{"formula": "Br5Np", "sg": "P-1", "xc": "ML-r2SCAN+rVV10", "elastic stiffness C66 [GPa]": 5.1}
{"formula": "CrLu2O8Ti", "sg": "P1", "xc": "ML-r2SCAN+U", "band gap pressure coefficient [meV/GPa]": -21}
{"formula": "ordered As2Te0.5Se2.5", "sg": "Cm", "xc": "ML-r2SCAN+rVV10 and r2SCAN", "maximum effective transverse piezoelectric coefficient e31,f [C m⁻²]": 2.47}
{"formula": "BiLuO5Sr2", "sg": "Cmc2_1", "xc": "ML-r2SCAN+rVV10", "formation enthalpy with spin-orbit coupling [eV/atom]": -2.74}
{"formula": "GaO6PdV", "sg": "P-31c", "xc": "ML-DFT-r2SCAN", "electron effective mass me* along the c direction [m_e]": 2.07}
{"formula": "BaBiO2I", "sg": "Cmcm", "xc": "ML-r2SCAN + spin-orbit coupling", "hole-band spin splitting [meV]": 0.00}
{"formula": "CaNb14Ta", "sg": "P4/mmm", "xc": "ML-DFT-r2SCAN", "cohesive energy including spin-orbit coupling [eV/atom]": 6.08}
{"formula": "O5PbTaTl", "sg": "C2/c", "xc": "ML-r2SCAN shifted to the HSE06 gap", "threshold energy for direct absorption of 10 per micrometer [eV]": 3.47}